Machine-learning estimates for real and hypothetical materials (not first-principles results)

We ran ML-r2SCAN on a BiSbBr8(131) slab [Cmc21] and found that its E_surf is 0.04 J m⁻².